These calculated values have been blurred a little, so none is exact

Q: What does approximate DFT-HSE06 give for the N-C pair (N<sub>O</sub>–C<sub>O</sub>) in baddeleyite (ZrO<sub>2</sub>) (remark: C_O–N_O(+7) may not be converged; a level of C_O–N_O may be missing)?
A: The (5+/7+) thermodynamic transition level below the conduction band edge is 4.76 eV.

Task: estimate the approximate DFT-HSE06 result for the Ge-Ge pair (Ge<sub>La</sub>–Ge<sub>La</sub>) in hexagonal La<sub>2</sub>O<sub>3</sub> (space group #164).
Answer: (0/2+) thermodynamic transition level above the valence band edge 2.53 eV

Task: estimate the approximate DFT-r2SCAN result for V<sub>Al</sub>-mediated Ge<sub>Al</sub> diffusion in θ-Al<sub>2</sub>O<sub>3</sub> (doubly negative).
Answer: energy barrier for migration along [0 1 0] 3.19 eV

Task: estimate the approximate DFT-HSE06 result for the P-Al pair (P<sub>N</sub>–Al<sub>Ga</sub>) in wurtzite GaN (space group #186).
Answer: binding energy E<sub>b</sub> (neutral pair from neutral constituents, positive = bound) 0.06 eV

Q: What does approximate DFT-r2SCAN give for B hopping between interstitial positions in zinc-blende CdTe (triply positive)?
A: The migration barrier for 3D diffusion is 0.65 eV.

Task: estimate the approximate DFT-HSE06 result for V<sub>O</sub>-mediated C<sub>O</sub> diffusion in β-Ga<sub>2</sub>O<sub>3</sub> (net charge 0).
Answer: energy barrier for migration along [0 1 0] 3.15 eV

Task: estimate the approximate DFT-HSE06 result for the Au-Al pair (Au<sub>Si</sub>–Al<sub>Si</sub>) in diamond cubic Si (space group #227).
Answer: binding energy E<sub>b</sub> ((Al<sub>Si</sub>-Au<sub>Si</sub>)<sup>2-</sup> from Al<sub>Si</sub><sup>-</sup> + Au<sub>Si</sub><sup>-</sup>, positive = bound) 0.56 eV

Q: What does approximate DFT-HSE06 give for Ca migration by the interstitial mechanism in HfO2 (space group P21/c) (monoclinic, charge +2)?
A: The (-1 0 2) in-plane migration barrier is 2.41 eV.

Task: estimate the approximate DFT-HSE06 result for Si on N's site next to a vacancy of N in beta-Si3N4 (space group P63/m).
Answer: binding energy E<sub>b</sub> ((Si<sub>N</sub>-V<sub>N</sub>)<sup>3+</sup> from Si<sub>N</sub><sup>2+</sup> + V<sub>N</sub><sup>+</sup>, positive = bound) -0.6 eV

Task: estimate the approximate DFT-HSE06 result for a complex of a Si-site vacancy and substitutional vanadium on the Si site in 4H-SiC (remark: vanadium_Si–v_Si(0) can rearrange into a lower defect; vanadium_Si–v_Si can rearrange into a lower defect; v_Si can rearrange into a lower defect).
Answer: binding energy E<sub>b</sub> (neutral pair from neutral constituents, positive = bound) 0.61 eV

Task: estimate the approximate DFT-r2SCAN result for N migration by the vacancy mechanism in MoS2 (space group P63/mmc) (bulk 2H, on S's site, paired with a vacancy of S, charge -1, unpaired electrons: 2).
Answer: (0 0 1) in-plane migration barrier 2.22 eV

Q: What does approximate DFT-HSE06 give for the vacancy-As pair (V<sub>Si</sub>–As<sub>Si</sub>) in α-quartz SiO<sub>2</sub> (space group #154) (remark: As_Si–v_Si(-3) may not be converged; the host may rearrange around v_Si(-2))?
A: The binding energy E<sub>b</sub> ((As<sub>Si</sub>-V<sub>Si</sub>)<sup>3-</sup> from As<sub>Si</sub><sup>-</sup> + V<sub>Si</sub><sup>2-</sup>, positive = bound) is 1.93 eV.

Task: estimate the approximate DFT-HSE06 result for the Ge-Be pair (Ge<sub>C</sub>–Be<sub>C</sub>) in diamond (C) (remark: at or just beyond a band edge in HSE06).
Answer: (0/+) thermodynamic transition level above the valence band edge 0.13 eV

Q: What does approximate DFT-r2SCAN give for Cl migration by the interstitial mechanism in GeO2 (space group P3121) (α-quartz, charge +1)?
A: The energy barrier for migration along [0 0 1] is 0.91 eV.

Q: What does approximate DFT-HSE06 give for the vacancy-P pair (V<sub>Zr</sub>–P<sub>Si</sub>) in zircon (ZrSiO<sub>4</sub>) (remark: the host may rearrange around P_Si–v_Zr(+1); P_Si–v_Zr can rearrange into a lower defect; the host may rearrange around v_Zr(0))?
A: The binding energy E<sub>b</sub> ((P<sub>Si</sub>-V<sub>Zr</sub>)<sup>+</sup> from P<sub>Si</sub><sup>+</sup> + V<sub>Zr</sub><sup>0</sup>, positive = bound) is 0.39 eV.

Q: What does approximate DFT-HSE06 give for a vacancy of Al next to a vacancy of As in zinc-blende AlAs (space group F-43m) (remark: v_Al can rearrange into a lower defect)?
A: The binding energy E<sub>b</sub> (neutral pair from neutral constituents, positive = bound) is 2.8 eV.